Crystal; Space group; Functional; Result
C28H24N8O10Zn; P-1; ML-HSE06; electronic permittivity 2.99
Pr4NSe3Cl3; P63mc; ML-r2SCAN; electronic permittivity 5.71
MgGa2Te3Se; P1; ML-r²SCAN and r²SCAN+rVV10; electronic permittivity 7.28
thallium tantalum sulfide (Tl3TaS4); I-43m; ML-r2SCAN; electronic permittivity by r2SCAN 6.18
Na3MoO3N; Pmn21; ML-r2SCAN; electronic permittivity 2.77
PdTi2O2(PO4)2; P21/c; ML-HSE06; electronic permittivity 3.79
calcium iridium oxide (Ca4IrO6); R-3c; ML-HSE06; electronic permittivity 4.40
Sr7Pr14TiBe7Ga2O40; P-1; ML-HSE06; electronic permittivity 3.93
gadolinium copper oxide (Gd2Cu2O5); C2/m; ML-r²SCAN and HSE06; electronic permittivity 4.90
ZrCo2SnRh2O10; P43212; ML-r²SCANh; electronic permittivity 6.44
strontium iridium oxide (Sr2Ir3O8); C2/m; ML-r2SCAN; electronic permittivity by r2SCAN 8.2
barium lanthanum nickel oxide (BaLa2NiO5); Immm; ML-HSE06; electronic permittivity 4.27
cesium yttrium bromide (Cs3Y2Br9); I4mm; ML-HSEsol; electronic permittivity 2.94
LaSc2SbS6; P21/m; ML-r2SCAN; electronic permittivity 8.4
Li5Fe3Sb2O10; P1; ML-HSE06; electronic permittivity 4.32
PbCdBa2S4; R-3m; ML-r2SCAN; electronic permittivity 6.44
LiMg2YO4; Cmmm; ML-r2SCAN; electronic permittivity by r2SCAN 3.43
potassium magnesium vanadium oxide (K2MgV2O7); P42/mnm; ML-r2SCAN; electronic permittivity by r2SCAN 2.74
LuAsO4; I41/amd; ML-HSE06; electronic permittivity 3.26
Ba2Hg(ScO3)2; Pbca; ML-r²SCAN0; electronic permittivity 3.91
NaInGeSe4; P1; ML-r2SCAN; electronic permittivity by r2SCAN 5.68
Lu3Ti3Cu4Bi9O26; R-3m; ML-r²SCAN+U and HSE06; electronic permittivity 5.51
gallium vanadium molybdenum oxide (GaVMoO7); Pnma; ML-HSE06; electronic permittivity 3.70
silver nickel fluoride (AgNiF5); P-1; ML-HSE06; electronic permittivity 4.06
Ag2GeTe3; Cmc21; ML-r2SCAN; electronic permittivity 13.4
gallium cobalt nitride (GaCoN2); C2; ML-r2SCAN; electronic permittivity by r2SCAN 11.7
BaNb2O3(PaO4)2; R-3m; ML-HSE06; electronic permittivity 4.01
AcIn3(AsO3)4; R32; ML-HSE06, on the structure from r²SCAN+U; electronic permittivity 3.58
sodium praseodymium yttrium oxide (Na3Pr2YO6); C2/c; ML-HSE06; electronic permittivity 3.35
Zn2TeSe; P-1; ML-r²SCAN and r²SCAN+rVV10; electronic permittivity 7.17
iron magnesium molybdenum oxide (Fe2MgMoO6); Fm-3m; ML-r2SCAN; electronic permittivity by r2SCAN 7.43
lithium titanium fluoride (LiTiF4); Pbcn; ML-r²SCAN+U and HSE06; electronic permittivity 2.28